A fitted model's guesses for known or invented materials:

- C16H20MnN14S2 (space group P-1): ML-r2SCAN+rVV10 longitudinal speed of sound 3.77 km s⁻¹
- C16H26B2Br2O8 (space group P1): ML-r2SCAN+rVV10 longitudinal speed of sound 3.56 km s⁻¹